Compound & Method & Remark & Work of separation per unit area [J/m2] \\
\hline
Fm-3m TaC(100) on F-43m CdTe(110) & ML-r2SCAN+rVV10 & this method failed a lab check & 0.61 \\
bcc W (110)/Ruddlesden-Popper Ca$_3$Ti$_2$O$_7$ (100) interface & ML-r2SCAN+rVV10 & this method failed a lab check & 1.57 \\
orthorhombic GeAsSe (001)/zinc-blende BeTe (110) interface, coincidence cell 2 & ML-r2SCAN+rVV10 & this method failed a lab check & 0.18 \\
TaN (11$\bar{2}$0) (P$\bar{6}$2m)/M'-GdTaO$_4$ (010) interface & ML-r2SCAN+rVV10 & this method failed a lab check & 1.01 \\
C49 ZrSi$_2$ (001)/L12 CuAu$_3$ (110) interface & ML-r2SCAN+rVV10 & this method failed a lab check & 2.86 \\
hexagonal GaN (10$\bar{1}$0)/Bi$_2$Rh$_4$O$_9$ (010) (Pbam) interface & ML-r2SCAN+rVV10 & this method failed a lab check & 1.69 \\
cubic Cs$_2$SnCl$_6$ (111)/trigonal SrZn$_2$P$_2$ (0001) interface & ML-r2SCAN+rVV10 & this method failed a lab check & 0.32 \\
Fm-3m Co2FeAl(111) on P3121 GeO2(10-11) & ML-r2SCAN+rVV10 & this method failed a lab check & 2.72 \\
tetragonal CuBSe$_2$ (110)/hexagonal CuI (10$\bar{1}$0) interface & ML-r2SCAN+rVV10 & this method failed a lab check & 0.25 \\
orthorhombic Rb$_2$S$_5$ (001)/hexagonal ZnO (10$\bar{1}$0) interface & ML-r2SCAN+rVV10 & this method failed a lab check & 0.60 \\
hcp Lu (10$\bar{1}$1)/c-BN (110) interface & ML-r2SCAN+rVV10 & this method failed a lab check & 2.63 \\
δ-NbN (100)/tetragonal CaO$_2$ (001) interface & ML-r2SCAN+rVV10 & this method failed a lab check & 4.56 \\